Machine-learning estimates, not calculations

| compound | functional | remark | W_sep [J/m2] |
|---|---|---|---|
| Pnnm CrB4(001) on P63mc MgTe(10-10) | ML-predicted r2SCAN+rVV10 | this method failed a lab check: work of separation | 1.14 |
| hexagonal Pt₂B(0001)/cubic FeCo(110) interface | ML-predicted r2SCAN+rVV10 | - | 3.72 |
| Pm-3m ThTe(111) on P63/mmc Ti2AlC(0001) | ML-predicted r2SCAN+rVV10 | - | 2.68 |
| cubic LaRh₂(111)/rhombohedral Bi(0001) interface | ML-predicted r2SCAN+rVV10 | - | 2.06 |
| cubic AlP(111)A/tetragonal Ga₂Te₅(100) interface | ML-predicted r2SCAN+rVV10 | - | 0.87 |
| Fd-3m C(100) on C2/m Y2Si2O7(110) | ML-predicted r2SCAN+rVV10 | - | 1.14 |
| tetragonal Pt₂Si(101)/cubic HoTl(111) interface | ML-predicted r2SCAN+rVV10 | - | 2.99 |
| cubic Al(110)/monoclinic Ta₂Se₃(10-1) interface | ML-predicted r2SCAN+rVV10 | - | 0.76 |
| cubic Ir₂P(100)/cubic Rh(111) interface | ML-predicted r2SCAN+rVV10 | - | 4.93 |
| P63/mmc Ru(0001) on I4/mmm Na2HgO2(001) | ML-predicted r2SCAN+rVV10 | this method failed a lab check: work of separation | 0.67 |
| hexagonal Zr(10-11)/cubic Na(100) interface | ML-predicted r2SCAN+rVV10 | - | 1.11 |
| Pd(111)/Al-terminated V₂AlC(0001) | ML-predicted r2SCAN+rVV10 | this method has passed no lab check, and failed one on pairs that react | 4.93 |